Q: What does ML-r²SCAN shifted to the HSE06 gap give for AlSbPoO₆ (P3̄1c)?
A: The long-wavelength refractive index is 2.14.

Task: estimate the ML-r²SCAN+rVV10 shifted to the HSE06 gap result for sodium scandium thallium chloride (Na₃Sc₂Tl₃Cl₁₂) (P4̄).
Answer: long-wavelength refractive index 1.85